Zn2Ge5N8 (space group Pmn21) was studied in ML-DFT-r2SCAN, where its modulus of rigidity (G) equals 95 GPa.

CoHg7Pt8Se16 (space group R3m) was studied in ML-r²SCAN+rVV10, where its modulus of rigidity (G) equals 20.0 GPa.

Bi2F8Pb (space group C2/m) was studied in ML-DFT-r2SCAN, where its modulus of rigidity (G) equals 26.5 GPa.

Within ML-DFT-r2SCAN, BHf2Li (space group Fm-3m) is found to have a modulus of rigidity (G) of 53 GPa.

Hf2Mg5Ni4Ti3Zn3 (space group P6_3/mmc) was studied in ML-DFT-r2SCAN, where its modulus of rigidity (G) equals 51 GPa.

AsSe2 (space group C2/m) was studied in ML-r²SCAN+rVV10, where its modulus of rigidity (G) equals 13.8 GPa.

Ag2NpS4Tl2 (space group C2/m) was studied in ML-DFT-r2SCAN, where its modulus of rigidity (G) equals 15.4 GPa.

Within ML-DFT-r2SCAN, Se4SrY2 (space group C2/m) is found to have a modulus of rigidity (G) of 24.3 GPa.

Within ML-DFT-PBEsol, GaLa2Si2 (space group Immm) is found to have a modulus of rigidity (G) of 41.1 GPa.

BiCsO2 (space group P2_1/c) was studied in ML-DFT-r2SCAN, where its modulus of rigidity (G) equals 10.3 GPa.

Within ML-DFT-r2SCAN, LiMgN6Ti4 (space group Pmmm) is found to have a modulus of rigidity (G) of 189 GPa.

Within ML-DFT-PBEsol, C3Ti4 (space group P4/mmm) is found to have a modulus of rigidity (G) of 142 GPa.

CaLa3Si8 (space group R32) was studied in ML-DFT-r2SCAN, where its modulus of rigidity (G) equals 39.6 GPa.

CaAcAl3O7 (space group P21) was studied in ML-DFT-r2SCAN, where its modulus of rigidity (G) equals 53 GPa.

TiCrP (space group P-62m) was studied in ML-DFT-r2SCAN, where its modulus of rigidity (G) equals 134 GPa.

Ba10O20Ru4Ti (space group Fmm2) was studied in ML-DFT-r2SCAN, where its modulus of rigidity (G) equals 55 GPa.

O8Rb3Ta2Y (space group P-3m1) was studied in ML-DFT-r2SCAN, where its modulus of rigidity (G) equals 24.3 GPa.

Ca5P3 (space group P-1) was studied in ML-r²SCAN+rVV10, where its modulus of rigidity (G) equals 27.5 GPa.

Zn3V2O7(OH)2 (space group P-3m1) was studied in ML-r²SCAN+U, where its modulus of rigidity (G) equals 30.4 GPa.

Within ML-r²SCAN+U, RbNiCr(PO4)2 (space group Pmn21) is found to have a modulus of rigidity (G) of 54 GPa.

In8Sc3Y (space group Pmma) was studied in ML-DFT-r2SCAN, where its modulus of rigidity (G) equals 36.8 GPa.

Within ML-DFT-r2SCAN, magnesium metasilicate (MgSiO3) (space group P2_1/c) is found to have a modulus of rigidity (G) of 76 GPa.

Within ML-DFT-r2SCAN, F4HgNa (space group Pmmn) is found to have a modulus of rigidity (G) of 14.2 GPa.

Al4HoMgY2Zn3 (space group P2_1/c) was studied in ML-DFT-r2SCAN, where its modulus of rigidity (G) equals 53 GPa.

O6RbU2 (space group P4mm) was studied in ML-r²SCAN+U, where its modulus of rigidity (G) equals 57 GPa.

Within ML-r²SCAN+rVV10, Cl2K2O11Sr3Ti4 (space group Fmm2) is found to have a modulus of rigidity (G) of 42.0 GPa.

Ca2Ni3Pd4Sb2 (space group I-42m) was studied in ML-DFT-r2SCAN, where its modulus of rigidity (G) equals 30.1 GPa.

Within ML-DFT-r2SCAN, Hf2NbZr (space group P4/mmm) is found to have a modulus of rigidity (G) of 35.5 GPa.

Au3Ca8Ir3Pb2 (space group Pm) was studied in ML-DFT-r2SCAN, where its modulus of rigidity (G) equals 21.8 GPa.

Within ML-r²SCAN+rVV10, AgLuSrTe3 (space group Cmcm) is found to have a modulus of rigidity (G) of 18.6 GPa.

Mn4SiS7 (space group P63) was studied in ML-r²SCAN+U, where its modulus of rigidity (G) equals 28.1 GPa.

Within ML-DFT-r2SCAN, Ba2Ge3S9Sr (space group I4_1cd) is found to have a modulus of rigidity (G) of 16.3 GPa.